Every entry in this file is a machine-learned estimate of what the listed functional would return, not a calculated or measured result. Some random noise has been added.

Note on a single Sb atom replacing Si at the buried interface of Pt (fcc)-covered SiGe(110) (remark: an idealized interface): segregation energy (dopant energy at the best interface site minus that inside the semiconductor) with ML-estimated r2SCAN is about -1.3 eV.
For a system consisting of a film of Al(001) on Al2O3(0001) (corundum structure) with a sheet density of 8.2e14 C atoms per cm² at the interface (remark: not checked against measurements), the ML-estimated r2SCAN relaxed work of separation (impurity left on the energetically preferred surface) is 1.1 J/m2.
With the ML-estimated r2SCAN functional, the best-site segregation energy for a single Ag interstitial at the boundary between Si(001) and a film of RhGe (remark: an idealized interface) works out to -1.73 eV.
The table lists the ML-estimated r2SCAN+rVV10 relaxed work of adhesion for the K(110)/FeB-type TiSi(001) junction incorporating C at a dose of 7.1e14 cm^-2 (remark: this method has passed no lab check, and failed one on pairs that react) as 1.3 J/m².
